ML estimates.

[ML-r2SCAN] hexagonal Si₄AuY₂As (space group P6̄m2): electronic DOS at the Fermi energy = 0.245 per eV per atom
[ML-r2SCAN] tetragonal TiNi₅Sb (space group P4/mmm): electronic DOS at the Fermi energy = 0.507 per eV per atom
[ML-r2SCAN] tetragonal MgPt₆Sb (space group P4/mmm): electronic DOS at the Fermi energy = 0.521 per eV per atom
[ML-r2SCAN] NbCo2La (space group Fm-3m): electronic DOS at the Fermi energy = 0.525 per eV per atom
[ML-r2SCAN] monoclinic Sr₈Ru₃N₈ (space group C2/m): electronic DOS at the Fermi energy = 0.369 per eV per atom
[ML-r2SCAN] Nb2Cr (space group Pm-3n): electronic DOS at the Fermi energy = 0.88 per eV per atom
[ML-r2SCAN] trigonal Y₂Hf₂TaNb₃Zn₈ (space group P3m1): electronic DOS at the Fermi energy = 0.408 per eV per atom
[ML-r2SCAN+rVV10] tetragonal AgBi₂GeTe₄ (space group I4̄2m): electronic DOS at the Fermi energy = 0.428 per eV per atom
[ML-r2SCAN] monoclinic La₂C₂Bi (space group C2/c): electronic DOS at the Fermi energy = 0.395 per eV per atom
[ML-r2SCAN] orthorhombic Sc₂FeIr₂ (space group Immm): electronic DOS at the Fermi energy = 0.596 per eV per atom
[ML-r2SCAN] rhombohedral YMg₂Au₄Zn (space group R3̄m): electronic DOS at the Fermi energy = 0.379 per eV per atom
[ML-r2SCAN] Hf4CoNiSn2Ir2 (space group Cmce): electronic DOS at the Fermi energy = 0.291 per eV per atom
[ML-r2SCAN] hexagonal CaScFe₂Ni₁₃Ge (space group P6̄m2): electronic DOS at the Fermi energy = 0.689 per eV per atom
[ML-r2SCAN] tetragonal Ca₂Ag₄LaAl₃ (space group P4̄m2): electronic DOS at the Fermi energy = 0.607 per eV per atom
[ML-r2SCAN] tetragonal Zr₄CuAu (space group P4/mmm): electronic DOS at the Fermi energy = 0.522 per eV per atom
[ML-r2SCAN] tetragonal YAg₂Sn (space group P4/mmm): electronic DOS at the Fermi energy = 0.339 per eV per atom